Rough figures, taken from calculations and perturbed at random.

The E_rel (lowest found at r = 5.67 Å, q = +1, zero at the nearest pair) obtained with approximate r²SCAN for the N_As–Te_As pair in GaAs is 0.31 eV.
Approximate r²SCAN predicts the E_rel (lowest found at r = 3.08 Å, q = +2, zero at the nearest pair) for the O_N–Ti_Al pair in AlN to be about -0.31 eV.
Approximate dielectric-dependent hybrid + spin-orbit coupling predicts the conduction-band offset (second layer minus the first layer) for the SrSnO₃/PbHfO₃ heterojunction, pseudomorphic on LaInO₃(001) (remark: this method failed a lab check: barrier for electrons) to be 0.80 eV.
What does approximate HSE06 give for the energy difference ΔE for Si-site substitution in bulk-like Si, measured from the main interface site of Be substituting for Ge or Si at the Si/Si₀.₇₅Ge₀.₂₅(001) interface (impurity sheet density 1.66×10¹⁴ cm⁻²) (remark: the alloy is an ordered stand-in)? 0.3 eV.
The approximate r2SCAN+rVV10 with HSE06 band edges result for the conduction-band offset (top layer minus the bottom layer) of SnS2 on HfNI is -0.63 eV.
The entry for interstitial N diffusion in Nb records the approximate r²SCAN E_mig for 3D diffusion as 1.47 eV.
Method: approximate r²SCAN; property: free energy change per solute atom on segregation from the bulk to grain boundaries; structure: Ti alloyed with Zr (T = 550 K); value: about 0.05 eV.
Checked the approximate r2SCAN+rVV10 work of separation (WoS) for Cmcm ScGe2(010) on Fm-3m LaMg3(100) and got about 3.2 J/m2.
Approximate r²SCAN puts the band offset shift (In₀.₅Ga₀.₅P − GaAs) for Sc replacing Ga or In at the interface of In₀.₅Ga₀.₅P grown on GaAs(001) (impurity sheet density 1.56×10¹⁴ cm⁻²) at 0.0 eV.
The value we adopt for the approximate r²SCAN transfer energy from bulk Si to bulk Ge of F as an interstitial at the interface of Ge on Si(111) (1.95×10¹⁴ per cm²) (remark: another sort of site lies lower) is 0.03 eV.
[approximate r²SCAN] The free energy change per solute atom on segregation from the bulk to grain boundaries for Mo alloyed with Hg (T = 650 K) is -1.35 eV.
